compound	symmetry	case	theory	result
Y2HfN3	I4/mmm	(112)-oriented surface	ML-r2SCAN	surface energy per unit area 1.41 J m⁻²
Ta3Nb2Cd2Te6Rh	I4/mmm	-	ML-r2SCAN+rVV10	predicted E_g 0.00 eV